formula	symmetry	system	functional	remark	result
C₁₄H₁₀HfN₁₂S₂	P2₁/c	-	ML-HSE06	-	predicted bandgap 2.9 eV
PbZr0.25Sn0.75O3/La0.5Bi0.5LuO3 on SrTiO3(001)	-	-	an ML model of a dielectric-dependent hybrid+SOC	this method failed a lab check	valence band lineup (PbZr₀.₂₅Sn₀.₇₅O₃ measured from La₀.₅Bi₀.₅LuO₃) -0.5 eV
Ba₀.₅Pb₀.₅Hf₀.₇₅Ti₀.₂₅O₃–SrHfO₃ heterointerface grown on SrTiO₃(001)	-	-	an ML model of a dielectric-dependent hybrid+SOC	this method failed a lab check	valence band lineup (Ba₀.₅Pb₀.₅Hf₀.₇₅Ti₀.₂₅O₃ measured from SrHfO₃) 1.1 eV
RhPd₂Pt₂	R3̄m	-	ML-r²SCAN	-	formation energy 0.0 eV/atom
ordered Na₀.₇₅Li₀.₂₅HfSc₃N₅	Fm3̄m	-	ML-r²SCAN	-	electron-phonon resistivity at 300 K 44 μΩ cm
Cs₃NaTi₂Br₉	P3̄m1	-	ML-HSE06	-	predicted bandgap 0.9 eV
CaNiV₂O₇	P2₁/c	-	ML-r²SCAN	-	formation energy -2.5 eV/atom
Se₁₅H₇FO₂	P1̄	-	ML-r2SCAN+rVV10	-	electron band mass 1.4 m0
Si–Al–La–O glass (23.3 at.% Si, 7.1 at.% Al, 4.9 at.% La and 64.7 at.% O)	-	-	ML-r²SCAN	a learned potential made the glass	formation energy -3.1 eV/atom
elemental rhodium	-	dilute Ba impurity	ML-r²SCAN	-	heat of solution with respect to the pure elemental solute 4.1 eV
1L BiOBr contacted by Hf(101̄0)	-	-	ML-r2SCAN+rVV10	-	W_ad (unrelaxed) 1.1 J/m^2
BOF	Pca21	F and O on each other's sites, charge: 0	ML-r²SCAN	-	energy required to interchange two atoms on nearby lattice sites 1.5 eV
Sr₁₅MgSc₂Pd₉	P6₃/mcm	-	ML-r²SCAN	-	formation energy -0.4 eV/atom
BaGd₂Mg₃O₆F₂	P2₁	-	ML-r²SCAN	-	modulus of rigidity 71 GPa
Ni₄B₃ deposited on O-terminated diamond(111)	-	-	ML-r²SCAN	-	interfacial energy -3.3 J/m^2
Rh(001) on rock salt-structured NaCl(001)	-	-	ML-r2SCAN+rVV10 with HSE06 band edges	-	Φ_Bn 2.7 eV